Output of a DFT surrogate for possibly hypothetical materials (not simulated directly):

Within ML-r²SCAN+U, orthorhombic CeK₃Nb₂O₈ (space group Pmn2₁, orthorhombic) is found to have a me* of 1.39 mₑ.
Within ML-r²SCAN with HSE06 band edges, Ni₂In in contact with O-terminated diamond(001) (remark: this method failed a lab check) is found to have a Schottky barrier Φn of 3.17 eV.
Within ML-r²SCAN+rVV10, non-crystalline Mg₀.₃₇Ge₀.₃₄Sb₀.₂₉ (remark: a learned potential made the glass) is found to have a dens. of 4.59 g cm⁻³.
P6₃/mmc Mg(0001) on an Ima2 Ca₂Ga₂O₅(010) substrate, fit 2 was studied in ML-r²SCAN+rVV10 with HSE06 band edges (remark: this method failed a lab check), where its Schottky barrier Φn equals 0.38 eV.
Within ML-r²SCAN, orthorhombic BCaLiO₃ (space group Pmmn, orthorhombic) (temperature: 300) is found to have an isotopically pure average lattice thermal conductivity at 300 K (r2SCAN, BTE) of 5.1 W/mK.
Within ML-r²SCAN, trigonal Cu₃Ni₇Pt₆Zn₃ (space group P3m1, trigonal) is found to have a free-carrier plasma frequency of 4.67 eV.
Within ML-r²SCAN+rVV10, the Pm3̄m RuAl(100)/Pnma MoGe₂(001) interface (remark: this method failed a lab check) is found to have an ideal work of separation of 5.50 J/m².
triclinic Sn₂SrZn₂ (space group P1̄, triclinic) was studied in ML-r²SCAN, where its direction-averaged coefficient of linear thermal expansion (CLTE) at 300 K equals 17.7 ×10⁻⁶ K⁻¹.
hexagonal B₆Hf₂Ho(303̄2) surface (space group P6/mmm, hexagonal) was studied in ML-r²SCAN, where its work function Φ equals 3.66 eV.
tetragonal In₈IrLi₂(101) surface (space group P4/mmm, tetragonal) was studied in ML-r²SCAN, where its surface formation energy equals 0.63 J/m².
Within ML-r²SCANh, Ag2HgGeTeS3 (space group Cm) is found to have an estimated energy gap of 0.84 eV.
Within ML-r²SCAN, amorphous Mo62Hf19Al19 oxide (remark: a learned potential made the glass) is found to have a total dielectric constant (electronic + ionic) of 11.1.